Surrogate-model predictions

With ML-estimated r²SCAN+rVV10, we obtain for Ru(10-11) (P6₃/mmc) on a Cu₂HgSiSe₄(010) (Pmn2₁) substrate (remark: this method failed a lab check: work of separation) a W_sep of 2.14 J/m^2.
Calculations on I4/mmm NbPd3(101) on Ibam Ti6Ge5(011) with ML-estimated r²SCAN+rVV10 yield a W_sep of 4.14 J/m^2.
With ML-estimated r²SCAN+rVV10, we obtain for NiB(010) (Cmcm) on a B₁₃C₂(0001) (R-3m) substrate a W_sep of 2.75 J/m^2.
Calculations on TaMoN(001) (P4/nmm) on a Dy(10-10) (P6₃/mmc) substrate with ML-estimated r²SCAN+rVV10 yield a W_sep of 2.28 J/m^2.
Calculations on Zr₅Ge₃(10-10) (P6₃/mcm) on a VFeSb(110) (F-43m) substrate with ML-estimated r²SCAN+rVV10 (remark: this method failed a lab check: work of separation) yield a W_sep of 3.51 J/m^2.
Calculations on HfMo₂(111) (Fd-3m) on a ZnV₂O₆(10-1) (C2/m) substrate with ML-estimated r²SCAN+rVV10 (remark: this method failed a lab check: work of separation) yield a W_sep of 3.72 J/m^2.
With ML-estimated r²SCAN+rVV10, we obtain for TiW(100) (Fd-3m) [bcc (100)] on a VIr₃(111) (Pm-3m) substrate a W_sep of 4.97 J/m^2.
Calculations on P63/mmc VP(10-10) on Immm Li2PdO2(001) with ML-estimated r²SCAN+rVV10 (remark: this method failed a lab check: work of separation) yield a W_sep of 0.36 J/m^2.
With ML-estimated r²SCAN+rVV10, we obtain for Al(110) (Fm-3m) on an Ag₂BaSnS₄(001) (I222) substrate (remark: this method failed a lab check: work of separation) a W_sep of 0.94 J/m^2.
Calculations on Ti₆Ge₅(010) (Ibam) on a Ru₅Si₃(010) (Pbam) substrate with ML-estimated r²SCAN+rVV10 yield a W_sep of 4.33 J/m^2.
With ML-estimated r²SCAN+rVV10, we obtain for Ti₂AlN(0001) (P6₃/mmc) on a Pt₂Si(100) (I4/mmm) substrate a W_sep of 4.78 J/m^2.
With ML-estimated r²SCAN+rVV10, we obtain for SrAg₅(0001) (P6/mmm) on a Pt₃Si(11-1) (C2/m) substrate a W_sep of 2.87 J/m^2.
Calculations on Pt₂Si(112) (I4/mmm) on an In(001) (I4/mmm) substrate with ML-estimated r²SCAN+rVV10 yield a W_sep of 2.29 J/m^2.
Calculations on P6222 NbGe2(10-10) on I4/mcm Ta2Si(101) with ML-estimated r²SCAN+rVV10 yield a W_sep of 3.61 J/m^2.
Calculations on P6/mmm LaCu2(0001) on Cm ScAl3N4(010) [wurtzite (11-20)] with ML-estimated r²SCAN+rVV10 (remark: this method failed a lab check: work of separation) yield a W_sep of 1.63 J/m^2.
With ML-estimated r²SCAN+rVV10, we obtain for Na₂Se(111) (Fm-3m) on a Ge₄As₂Te₇(0001) (R-3m) substrate a W_sep of 0.25 J/m^2.